| formula | space group | system | functional | electron work function [eV] |
|---|---|---|---|---|
| Ba5LaS6 | C2/m | (010) surface | ML-r2SCAN+rVV10 | 1.91 |